Task: estimate the ML-DFT-HSE06 result for Fe on Cu's site in Cu3ScO6 (space group P63mc) (remark: further charges may be stable).
Answer: transition level above valence band (+1/0) 0.92 eV

Task: estimate the ML-r2SCAN with HSE06 band edges result for Ag on Sn's site in Sn3TiO5 (space group P21) (remark: further charges may be stable).
Answer: transition level above valence band (+1/0) 0.30 eV

Q: What does ML-r2SCAN+U give for ZnCo2O4 (space group Fd-3m)?
A: The electronic permittivity is 5.94.

Q: What does ML-r2SCAN+rVV10 give for the Sc3InSe (210) surface (space group Pnma, no. 62)?
A: The surface energy is 1.24 J/m2.

Q: What does ML-DFT-r2SCAN give for the Sr2Ir2Zn3 (001) surface (space group C2/m, no. 12)?
A: The work function is 2.97 eV.

Task: estimate the ML-DFT-r2SCAN result for Ca6Si2Sb (space group Immm, no. 71).
Answer: energy of formation -0.63 eV/atom

Q: What does ML-r2SCAN+rVV10 give for the ZrSiTe–1L MoSe2 interface?
A: The unrelaxed work of separation is 0.29 J/m².

Task: estimate the ML-DFT-r2SCAN result for Cu alloyed with Tl (T = 750 K).
Answer: free energy of segregation to grain boundaries -0.73 eV

Task: estimate the ML-DFT-r2SCAN result for Zn12Ni17 (space group R3, no. 146).
Answer: shear modulus 62 GPa

Q: What does ML-DFT-r2SCAN give for BaCa7Mo7WO24 (space group Amm2, no. 38)?
A: The mean linear thermal expansion at 300 K is 7.1 ppm/K.

Q: What does an ML model of the study of adsorption in HSE06 (starting from r2SCAN's structures) give for the TiCoO (011) surface (space group P21/c, no. 14)?
A: The adsorption energy of H by HSE06 is -0.80 eV.

Q: What does ML-DFT-r2SCAN give for SbW deposited on a-Al2O3 (remark: a learned potential made the glass)?
A: The unrelaxed work of separation is 0.19 J/m².

Task: estimate the ML-DFT-r2SCAN result for Li2InGaS4 (space group I-4, no. 82) (remark: without LO-TO splitting).
Answer: top optical phonon 391 cm-1

Task: estimate the ML-DFT-r2SCAN result for Ba9Sc2Si6O24 (space group R-3, no. 148).
Answer: shear modulus 49 GPa

Task: estimate the ML-r2SCAN+rVV10 with HSE06 band edges result for the HgF2(111)/InP(111)B heterointerface.
Answer: valence offset (film less substrate) -2.23 eV

Q: What does ML-r2SCAN+rVV10 give for Mo2B(211) on a cubic C(111) substrate, coincidence cell 2 (remark: this method failed a lab check)?
A: The work of separation is 6.04 J/m².

Q: What does ML-DFT-r2SCAN give for Ba3SrGa2Ta2O12 (space group P63mc, no. 186)?
A: The shear modulus is 87 GPa.

Q: What does ML-r2SCAN+rVV10 give for a stack of two VNiTe2 monolayers (remark: this method failed a lab check)?
A: The work of separation is 0.366 J/m².

Task: estimate the ML-DFT-r2SCAN result for amorphous As73Ta15La12 oxynitride with 17% N (remark: a learned potential made the glass).
Answer: predicted gap with tail states 2.71 eV

Task: estimate the ML-vdW-DF-cx result for Mg10TaNbRh8 (space group Cc).
Answer: predicted band gap 0.00 eV

Q: What does ML-r2SCAN with HSE06 band edges give for Cr_{Ti} in CaIn2TiO6 (space group R3, no. 146) (Δμ at the growth limit of lowest defect ΔHf) (remark: further charges may be stable)?
A: The formation energy with Fermi level in mid gap is 0.38 eV.

Task: estimate the ML-DFT-r2SCAN result for the K2PbBi2O6 (10-1) surface (space group C2/m, no. 12).
Answer: surface energy 0.36 J/m2

Task: estimate the ML-r2SCAN+rVV10, without spin-orbit coupling, averaged at 300 K, over all directions result for InGaTeSe (space group P21).
Answer: mean hole mass 0.48 mₑ

Task: estimate the ML-r2SCAN, quasi-harmonic to first order result for Mg6Lu2Al4O15 (space group C2, no. 5).
Answer: mean linear thermal expansion at 300 K by r2SCAN 7.8 10⁻⁶/K